formula	space group	system	method	remark	result
tetragonal ZnPtTi2	I4/mmm	-	ML-DFT (r2SCAN)	-	ρ_0λ along the best axis 8.1 ×10⁻¹⁶ Ω m²
tetragonal MgIn2SbSe4	I-42m	-	ML-r2SCAN+rVV10	-	smallest principal value of unscreened ħω_p 1.47 eV
orthorhombic CoUMg5O8	Pmc21	-	ML-HSE06, on the structure from r2SCAN+U, of the electrons alone, at long wavelengths	-	index of refraction (n) 1.96
rhombohedral ZnPd8Y3	R3m	-	ML-DFT (r2SCAN)	-	smallest principal value of unscreened ħω_p 2.95 eV
FrHICl	Ima2	-	ML-r2SCAN+rVV10	-	phonon free energy F_ph(1000 K) -470 meV/atom
triclinic Sn9BeTe4S6	P-1	-	ML-r2SCAN with spin–orbit coupling	-	r2SCAN band gap with spin-orbit coupling 0.46 eV
rhombohedral MnAl15Sb12Sn4	R3m	-	ML-r2SCAN+rVV10	-	cohesive energy 3.47 eV per atom
orthorhombic Ag5Ga3Mg26	Cmcm	-	ML-DFT (r2SCAN)	-	shear-wave speed c_s 2.83 km s⁻¹
tetragonal FeCaSrTe3	I-42d	-	ML-r2SCAN+rVV10	-	predicted band-gap deformation potential dE_g/d ln V 1.29 eV
orthorhombic Ag2InTi	Cmm2	-	ML-DFT (r2SCAN)	-	ħω_p (max) 3.80 eV
monoclinic Mo2Mg6NaK2RbO12	C2/m	-	ML-r2SCAN+rVV10	-	mean atomic volume 11.6 Å³ per atom
trigonal InMgKF6	P-31c	-	ML-r2SCAN+U	-	hole effective mass m_h* in the (001) plane 25.5 m₀
Cd(0001) on GeO2(110) (rutile structure)	-	-	ML-r2SCAN+rVV10	this method failed a lab check	W_ad (capped at 2γ_metal) 0.82 J/m²
orthorhombic Zr2CaO5	Cmcm	-	ML-DFT (r2SCAN)	-	C44 39.2 GPa
LiYGeS3	P21/m	-	ML-r2SCAN+rVV10 shifted to the HSE06 gap	-	optical anisotropy Δn in the long-wavelength limit 0.30
orthorhombic Ga3In33Y2La	Cmme	-	ML-DFT (r2SCAN)	-	unscreened Drude plasma frequency ħω_p 4.98 eV
trigonal PdNi2Li6N3	P-3m1	-	ML-DFT (r2SCAN)	-	density of states at the Fermi level 0.231 per eV per atom
rhombohedral Zn2Sc7ZrCa7SrSb14	R-3m	-	ML-r2SCAN+rVV10	-	ρ_0λ along the best axis 46.6 ×10⁻¹⁶ Ω m²
hexagonal MoRu3S8	P-6m2	-	ML-r2SCAN+rVV10 and r2SCAN	-	total intensity of the IR-active modes 895 km/mol
orthorhombic Ag2AsSn	Amm2	-	ML-DFT (r2SCAN)	-	C11 102 GPa
orthorhombic IrCuTi3Hf3	Immm	-	ML-DFT (r2SCAN)	-	crystal density 11.0 g cm⁻³
GaAs/GaAs1−xSbx (x = 0.1875) heterojunction grown on GaAs0.6875Sb0.3125(001)	-	-	ML-HSE06 with spin–orbit coupling	-	predicted energy gap of GaAs 0.92 eV
CaMg2Zn2Rh2	R-3m	-	ML-DFT (r2SCAN)	-	solar absorptance α_s (opaque) 37.6 %
tetragonal NbP(101)/hexagonal WSe2(0001) junction	-	-	ML-r2SCAN+rVV10	-	interface dipole Δ 0.20 eV
BaAgInGe2	I-4m2	-	ML-DFT (r2SCAN)	-	average interband contribution to Im(ε) in the 800–2500 nm range 25.8
cubic inverse perovskite Ca3SiO	-	-	ML-hybrid DFT (HSE06)	-	index of refraction (n) 3.64
KCaAs	P4/nmm	neutral Ca vacancy, Ca-rich	ML-DFT (r2SCAN)	-	unrelaxed defect formation energy 4.62 eV
orthorhombic Zn2AgCa	Cmcm	-	ML-DFT (r2SCAN)	-	average interband contribution to Im(ε) in the 800–2500 nm range 41.4
Im-3m K(100) on Pnnm CaCl2(010)	-	-	ML-r2SCAN+rVV10 with HSE06 band edges	this method failed a lab check	Schottky barrier Φ_p 6.20 eV
monoclinic HfCoSbO6	C2	-	ML-DFT (r2SCAN)	-	maximum piezoelectric coupling k² for the thickness mode 0.52 %
orthorhombic Mg3SrO4	Cmmm	-	ML-DFT (r2SCAN)	-	hole-polaron binding energy E_b 360 meV
Fm-3m Li2Te(110) on Pnna GeAsSe(001), fit 2	-	-	ML-r2SCAN+rVV10 with HSE06 band edges	-	E_c(Li2Te) - E_c(GeAsSe) 1.56 eV